Output of a DFT surrogate for real and hypothetical materials

As2S3 (#2), H_i by ML-r²SCAN+rVV10 with HSE06 band edges (remark: further charges may be stable) => charge-state transition level (+1/0) under the CBM 1.28 eV
NASICON-type BaZr4(PO4)6, Zr_Ba by ML-DD-RSH-CAM (remark: further charges may be stable) => charge-state transition level (+1/0) under the CBM 2.66 eV
ordered Ca3SbAs0.5P0.5 (#14), Er_Ca by ML-r²SCAN+rVV10 with HSE06 band edges (remark: further charges may be stable; 4f levels left out) => charge-state transition level (+1/0) under the CBM 0.04 eV
PtS2 (#166), Li_i by ML-r²SCAN+rVV10 with HSE06 band edges (remark: further charges may be stable) => charge-state transition level (+1/0) under the CBM 0.25 eV
Cs3As (#225), V_As by ML-hybrid DFT (HSE06) (remark: further charges may be stable) => charge-state transition level (+1/0) under the CBM 0.00 eV
Ag2CdSnSeS3 (#8), Sr_Ag by ML-hybrid DFT (HSE06) (remark: further charges may be stable) => charge-state transition level (+1/0) under the CBM 0.02 eV
ZnSnO3 (#148), As_Sn by ML-hybrid DFT (HSE06) (remark: further charges may be stable) => charge-state transition level (+1/0) under the CBM 0.00 eV
ZrSiO4 (#88), Mn_Zr by ML-r²SCAN with HSE06 band edges (remark: further charges may be stable) => charge-state transition level (+1/0) under the CBM 5.31 eV
GaAs (#216), As_Ga by ML-r²SCAN with HSE06 band edges (remark: further charges may be stable) => charge-state transition level (+1/0) under the CBM 0.56 eV
BaCuScS3 (#63), La_Ba by ML-hybrid DFT (HSE06) (remark: further charges may be stable) => charge-state transition level (+1/0) under the CBM 0.03 eV
YSc2N3 (#164), Zr_Sc by ML-r²SCAN with HSE06 band edges (remark: further charges may be stable) => charge-state transition level (+1/0) under the CBM 0.00 eV
K2ZnSb(SH)S3 (#2), F_S by ML-hybrid DFT (HSE06) (remark: further charges may be stable) => charge-state transition level (+1/0) under the CBM 1.73 eV
BaYAgSe3 (#63), La_Ba by ML-hybrid DFT (HSE06) (remark: further charges may be stable) => charge-state transition level (+1/0) under the CBM 0.03 eV
AgZnGaTe3 (#8), Sr_Ag by ML-hybrid DFT (HSE06) (remark: further charges may be stable) => charge-state transition level (+1/0) under the CBM 0.01 eV
Li2W2O7 (#2), H_i by ML-DD-RSH-CAM (remark: further charges may be stable) => charge-state transition level (+1/0) under the CBM 1.98 eV
ordered CuIn0.5Al0.5Te2 (#82), Sn_In by ML-r²SCAN with HSE06 band edges (remark: further charges may be stable) => charge-state transition level (+1/0) under the CBM 0.77 eV
KYTe2 (#166), K_i by ML-hybrid DFT (HSE06) (remark: further charges may be stable) => charge-state transition level (+1/0) under the CBM 0.03 eV
CuAlP2S6 (#146), V_Al by ML-r²SCAN+rVV10 with HSE06 band edges (remark: further charges may be stable) => charge-state transition level (+1/0) under the CBM 2.51 eV
SrY2S4 (#63), F_S by ML-r²SCAN+rVV10 with HSE06 band edges (remark: further charges may be stable) => charge-state transition level (+1/0) under the CBM 0.00 eV
ScAlN2 (Pmc21), interstitial N by ML-hybrid DFT (HSE06) (remark: further charges may be stable) => charge-state transition level (+1/0) under the CBM 3.10 eV
BaAl2Ge2O8 (C2/c), Zn on Ge's site by ML-hybrid DFT (HSE06) (remark: further charges may be stable) => charge-state transition level (+1/0) under the CBM 4.58 eV
Ca3Cu2Zn2As4 (P-3m1), Al on Zn's site by ML-hybrid DFT (HSE06) (remark: further charges may be stable) => charge-state transition level (+1/0) under the CBM 0.04 eV
RbVO(Nb2O7) (#14), Ce_V by ML-r²SCAN with HSE06 band edges (remark: further charges may be stable) => charge-state transition level (+1/0) under the CBM 2.44 eV
InAlO3 (#194), Sn_In by ML-r²SCAN with HSE06 band edges (remark: further charges may be stable) => charge-state transition level (+1/0) under the CBM 0.09 eV
Zn5TeS4 (I-4), Zn on S's site by ML-DD-RSH-CAM (remark: further charges may be stable) => charge-state transition level (+1/0) under the CBM 1.37 eV
wolframite-type GaNbO4, Nb_i by ML-hybrid DFT (HSE06) (remark: further charges may be stable) => charge-state transition level (+1/0) under the CBM 0.80 eV
Sr2NiC6O6N6 (#148), Co_Ni by ML-hybrid DFT (HSE06) (remark: further charges may be stable) => charge-state transition level (+1/0) under the CBM 4.00 eV
RhSbSe (P213), Cu on Se's site by ML-hybrid DFT (HSE06) (remark: further charges may be stable) => charge-state transition level (+1/0) under the CBM 0.84 eV
CoGaN2 (Pna21), interstitial N by ML-hybrid DFT (HSE06) (remark: further charges may be stable) => charge-state transition level (+1/0) under the CBM 1.06 eV
SrCu2Se2 (#164), F_Se by ML-hybrid DFT (HSE06) (remark: further charges may be stable) => charge-state transition level (+1/0) under the CBM 0.23 eV
Al2NP (R3m), Nb on Al's site by ML-r²SCAN with HSE06 band edges (remark: further charges may be stable) => charge-state transition level (+1/0) under the CBM 0.73 eV
SrS (#225), F_S by ML-hybrid DFT (HSE06) (remark: further charges may be stable) => charge-state transition level (+1/0) under the CBM 0.07 eV